These calculated values have been blurred a little, so none is exact.

Property: electron Schottky barrier; system: monolayer MoSi2N4 on Cu(100) (remark: this method failed a lab check: a barrier's change between two contacts, against spectra); approximate r²SCAN+rVV10 with HSE06 band edges value: 0.22 eV.
The approximate r²SCAN+rVV10 with HSE06 band edges number for the electron Schottky barrier of the TiO2-ended SrTiO3 (001)/Ta (110) interface is -0.15 eV.
Within approximate r²SCAN+rVV10 with HSE06 band edges, the electron Schottky barrier for Ag (111) [Fm-3m] deposited on K2S (111) [Fm-3m] (remark: this method failed a lab check: a barrier's change between two metals on one substrate) comes to 2.13 eV.
Approximate r²SCAN with HSE06 band edges electron Schottky barrier for ZrB12 on top of AlGaN2 (0001) (remark: this method failed its lab check): 2.8 eV.
The approximate r²SCAN with HSE06 band edges prediction for the electron Schottky barrier of Nb6C5 on top of CdSe (10-10) (remark: this method failed its lab check) is -0.29 eV.
The approximate r²SCAN with HSE06 band edges electron Schottky barrier for WIr3 on top of N-terminated diamond (001) (remark: this method failed its lab check) is 3.03 eV.
Based on approximate r²SCAN with HSE06 band edges, the electron Schottky barrier for WIr3 on top of Ga2AsSb (001) (remark: this method failed its lab check) is estimated at about 0.59 eV.
If you need the electron Schottky barrier for LaPd3 (100) [Pm-3m] deposited on BiCuS2 (001) [Pnma] (remark: this method failed a lab check: a barrier's change between two metals on one substrate), approximate r²SCAN+rVV10 with HSE06 band edges gives about 0.11 eV.
Turning to RuAl on top of β-Ga2O3 (010) (remark: this method failed its lab check), the approximate r²SCAN with HSE06 band edges electron Schottky barrier amounts to -0.1 eV.
